A Ga self-interstitial in orthorhombic LaGaOS₂ in Fmmm was studied in ML-r2SCAN with HSE06 band edges (remark: further charges may be stable), where its transition level above valence band (+1/0) equals 2.6 eV.

the interface between Ir₃Cd and HfSiO₄, with 7 O/nm² at the interface was studied in ML-r2SCAN (remark: a learned potential made the glass), where its unrelaxed work of separation equals 1.6 J/m².

GdNi3O6 in C2/m was studied in ML-HSE06, where its predicted band gap equals 2.0 eV.

Within ML-r2SCAN, tetragonal BeGa₂SiN₄ in I4̄ is found to have a shear modulus of 147 GPa.